Estimated by a model fitted to DFT

According to ML-HSE06, Mn(i)–Cu(i) in corundum (aluminum(III) oxide) has a binding energy (Cu(i)[+1] + Mn(i)[+2] → (Cu(i)–Mn(i))[+3], isolated defects minus complex) of -0.28 eV.
According to ML-HSE06, Cl(i)–La(In) in CuAu-I ordered InGaAs2 (P-4m2, #115) (modeled as an ordered alloy) has a binding energy (La(In)[0] + Cl(i)[+1] → (La(In)–Cl(i))[+1], isolated defects minus complex) of 0.36 eV.
At the ML-HSE06 level, Sc on Zr's site next to Zn on Zr's site in monoclinic ZrO2 (P21/c) shows a binding energy (Sc(Zr)[-1] + Zn(Zr)[0] → (Sc(Zr)–Zn(Zr))[-1], isolated defects minus complex) of 0.53 eV.
At the ML-HSE06 level, Se(C)–Au(Si) in 3C-carborundum shows a binding energy (Au(Si)[-1] + Se(C)[+2] → (Au(Si)–Se(C))[+1], isolated defects minus complex) of 1.76 eV.
According to ML-estimated HSE06, Sr(Ga)–Ca(Ga) in monoclinic gallium sesquioxide has a binding energy (neutral pair from neutral constituents, isolated defects minus complex) of 0.54 eV.
At the ML-HSE06 level, Li(i)–Si(La) in A-type lanthanum sesquioxide shows a binding energy (EF = Ev + Eg/2, isolated defects minus complex) of 0.43 eV.
According to ML-estimated HSE06, Nb(Hf)–F(O) in monoclinic hafnium(IV) oxide (P21/c, #14) has a binding energy (F(O)[+1] + Nb(Hf)[0] → (F(O)–Nb(Hf))[+1], isolated defects minus complex) of 0.04 eV.
According to estimated HSE06, the H interstitial next to a substitutional vanadium dopant in diamond (carbon) has a binding energy (neutral pair from neutral constituents, isolated defects minus complex) of 1.9 eV.
According to ML-HSE06, Be(i)–Al(Zr) in hafnium zirconate (HfZrO4) (Pc, #7) (modeled as an ordered alloy) has a binding energy (EF = Ev + Eg/2, isolated defects minus complex) of 1.28 eV.
According to ML-estimated HSE06, Si(N)–C(Ga) in wurtzite gallium mononitride has a binding energy (EF = Ev + Eg/2, isolated defects minus complex) of 2.47 eV.
At the ML-HSE06 level, Y(B)–As(B) in boron nitride (BN) (F-43m, #216) shows a binding energy (neutral pair from neutral constituents, isolated defects minus complex) of 0.36 eV.
At the ML-HSE06 level, Zn on Si's site next to interstitial N in diamond cubic Si (Fd-3m) shows a binding energy (Zn(Si)[-1] + N(i)[+1] → (Zn(Si)–N(i))[0], isolated defects minus complex) of 1.55 eV.
At the ML-predicted HSE06 level, v(Ca)–Lu(Ca) in calcium difluoride (CaF2) (Fm-3m, #225) shows a binding energy (Lu(Ca)[+1] + v(Ca)[0] → (Lu(Ca)–v(Ca))[+1], isolated defects minus complex) of 0.28 eV.
At the ML-HSE06 level, Si on In's site next to Y on In's site in bixbyite In2O3 (Ia-3) shows a binding energy (Si(In)[+1] + Y(In)[0] → (Si(In)–Y(In))[+1], isolated defects minus complex) of 0.19 eV.
According to surrogate HSE06, Sn(Si)–Fe(Si) in quartz (silicon(IV) oxide) (P3221, #154) has a binding energy (Fe(Si)[+1] + Sn(Si)[0] → (Fe(Si)–Sn(Si))[+1], isolated defects minus complex) of 0.17 eV.
At the surrogate HSE06 level, S(Ge)–P(Si) in zinc-blende SiGe (F-43m, #216) (modeled as an ordered alloy) shows a binding energy (p-type limit, EF = Ev, isolated defects minus complex) of -0.41 eV.
At the ML-predicted HSE06 level, Zr(Al)–In(Al) in wurtzite aluminium nitride (P63mc, #186) shows a binding energy (In(Al)[0] + Zr(Al)[-1] → (In(Al)–Zr(Al))[-1], isolated defects minus complex) of 0.28 eV.
According to ML-HSE06, N(O)–Ba(In) in indium gallium zinc oxide (InGaZnO4) (P2/m, #10) (modeled as an ordered alloy) has a binding energy (Ba(In)[0] + N(O)[+4] → (Ba(In)–N(O))[+4], isolated defects minus complex) of 2.02 eV.